Surrogate-model predictions

We ran ML-r2SCAN+rVV10 on a cubic TlBr (110)/tetragonal PbTiO3 (100) stack and found that its W_sep is 0.68 J m⁻².
We ran ML-r2SCAN+rVV10 on a bcc Mo (110)/tetragonal Zr3Te (110) stack and found that its W_sep is 4.16 J m⁻².
We ran ML-r2SCAN+rVV10 on a bcc Ta (110)/tetragonal NiF2 (100) stack (remark: this method failed a lab check: work of separation) and found that its W_sep is 1.25 J m⁻².
We ran ML-r2SCAN+rVV10 on an orthorhombic Pd3Te2 (010)/cubic AuZn (110) stack and found that its W_sep is 1.87 J m⁻².
When CoAl(110) on TiAl-ended Ti3AlC(111) (antiperovskite structure) is calculated with ML-r2SCAN+rVV10 (remark: this method has passed no lab check, and failed one on pairs that react), the W_sep is 4.22 J m⁻².
We ran ML-r2SCAN+rVV10 on P21/m ZrS3(001) on R-3c Ga2O3(01-12) and found that its W_sep is 0.38 J m⁻².
We ran ML-r2SCAN+rVV10 on a γ-AgI (110)/orthorhombic GeSe (001) stack and found that its W_sep is 0.24 J m⁻².
We ran ML-r2SCAN+rVV10 on a CsCl-type TmTl (100)/fcc Pd (100) stack and found that its W_sep is 4.44 J m⁻².
We ran ML-r2SCAN+rVV10 on Pt (111) on NbSi2 (0001) (C40 type) (remark: this method has passed no lab check, and failed one on pairs that react) and found that its W_sep is 4.39 J m⁻².
We ran ML-r2SCAN+rVV10 on a Heusler Co2FeGa (100)/cubic Mg3NF3 (100) stack (remark: this method failed a lab check: work of separation) and found that its W_sep is 2.24 J m⁻².
When a hexagonal YCu5 (10-10)/cubic RbF (100) stack is calculated with ML-r2SCAN+rVV10 (remark: this method failed a lab check: work of separation), the W_sep is 0.67 J m⁻².
We ran ML-r2SCAN+rVV10 on a rhombohedral Ni3C (11-23)/hexagonal Be (10-10) stack and found that its W_sep is 4.18 J m⁻².
We ran ML-r2SCAN+rVV10 on Sr (111) on HfC (001) (rock salt type) (remark: this method has passed no lab check, and failed one on pairs that react) and found that its W_sep is 1.33 J m⁻².
When Re (0001) on Li2SiO3 (100) (lithium metasilicate type) is calculated with ML-r2SCAN+rVV10 (remark: this method failed a lab check: a work of adhesion's change between two substrates), the W_sep is 0.53 J m⁻².
When an orthorhombic FeAl3Si2 (110)/cubic SrPd2 (111) stack is calculated with ML-r2SCAN+rVV10, the W_sep is 2.17 J m⁻².
We ran ML-r2SCAN+rVV10 on a tetragonal NbAs (001)/tetragonal Y2BiO2 (101) stack and found that its W_sep is 2.17 J m⁻².
When P6/mmm MgB2(10-11) on F-43m InAs(111)A is calculated with ML-r2SCAN+rVV10 (remark: this method failed a lab check: work of separation), the W_sep is 1.04 J m⁻².
When a Td-TaIrTe4 (001)/orthorhombic ScSi (010) stack is calculated with ML-r2SCAN+rVV10, the W_sep is 1.07 J m⁻².
When an orthorhombic Mo2C (101)/cubic Rb2TeCl6 (111) stack is calculated with ML-r2SCAN+rVV10 (remark: this method failed a lab check: work of separation), the W_sep is 1.68 J m⁻².
We ran ML-r2SCAN+rVV10 on a hexagonal Ho (10-11)/cementite-type Cr3C (001) stack and found that its W_sep is 3.85 J m⁻².
When a bcc W (110)/monoclinic PbTi3O7 (100) stack is calculated with ML-r2SCAN+rVV10 (remark: this method failed a lab check: work of separation), the W_sep is 1.02 J m⁻².
When an orthorhombic ScGe (010)/tetragonal TaMoN (001) stack is calculated with ML-r2SCAN+rVV10, the W_sep is 1.65 J m⁻².
When Ga (010) on SrMoO3 (110) (cubic perovskite type) is calculated with ML-r2SCAN+rVV10 (remark: this method has passed no lab check, and failed one on pairs that react), the W_sep is 1.41 J m⁻².
When a cubic LaPd3 (110)/tetragonal AlInP2 (100) [zincblende (110)] stack is calculated with ML-r2SCAN+rVV10 (remark: this method failed a lab check: work of separation), the W_sep is 2.5 J m⁻².
We ran ML-r2SCAN+rVV10 on a tetragonal CuAu (101)/chalcopyrite AgAlTe2 (110) stack (remark: this method failed a lab check: work of separation) and found that its W_sep is 1.27 J m⁻².
We ran ML-r2SCAN+rVV10 on a cubic SrTl (100)/orthorhombic LaYO3 (100) stack (remark: this method failed a lab check: work of separation) and found that its W_sep is 0.91 J m⁻².
We ran ML-r2SCAN+rVV10 on a cubic TaN (100)/tetragonal K2PdCl4 (201) stack (remark: this method failed a lab check: work of separation) and found that its W_sep is 0.61 J m⁻².
We ran ML-r2SCAN+rVV10 on Fm-3m Co(100) on P-6m2 InSe(0001) (remark: this method failed a lab check: work of separation) and found that its W_sep is 1.1 J m⁻².
We ran ML-r2SCAN+rVV10 on Pm-3m NdB6(111) on I-42d AgAlSe2(103) (remark: this method failed a lab check: work of separation) and found that its W_sep is 0.88 J m⁻².
We ran ML-r2SCAN+rVV10 on an orthorhombic Ta5B6 (010)/orthorhombic Nb2C (100) stack and found that its W_sep is 4.4 J m⁻².
When P-62m Pd2Ge(10-10) on P2/c LuTaO4(11-1) is calculated with ML-r2SCAN+rVV10 (remark: this method failed a lab check: work of separation), the W_sep is 0.82 J m⁻².
We ran ML-r2SCAN+rVV10 on an orthorhombic SrSn (010)/rock-salt KI (110) stack (remark: this method failed a lab check: work of separation) and found that its W_sep is 0.31 J m⁻².